Estimates, from a fitted model

Columns: ML-estimated highest phonon frequency [cm⁻¹]; ML-estimated rigidity modulus [GPa]; ML-estimated average volume per atom [Å³ per atom]
ZrSb3 (P2_1/m, monoclinic) | 210 39.2 25.1
Sr2SO4 | 1000 30.9 15.19
BaSrF4 | 310 28.4 17.98
SrSb2F12 | 700 15.5 14.73
KInO2 | 480 53 14.34
Ca2ZnSb2 | 230 24.6 28.0
Na0.009Li0.021MnO2 | 770 81 9.93
Sr2CuTe2Cl2 | 240 16.1 27.6
Ca2MgMoO6 | 800 77 11.52
Sr2Te(NCl)2 | 1000 18.6 23.8
Cd0.83TeMn0.17 | 190 13.3 32.9
YbSbS4 | 390 18.7 23.4
Hf6LaSe8 | 230 49.9 21.7
Li2Ge | 430 29.0 15.51
NI | 1100 6.3 27.8
LiCd2IO6 | 700 42.9 12.10
Cs2KMnC6O6 | 1900 14.8 17.20
TiGeO4 | 860 97 10.06
Sr3NdCoO6 (R-3c, rhombohedral) | 590 62 14.28
Mn2SbHO5 | 1600 53 10.94
Sr3La(BO3)3 | 1300 38.6 13.46
HoO | 340 89 13.78
Sr2Fe0.64Ni0.36WO6 | 850 56 12.38
Ba(BC)2 | 1300 80 13.24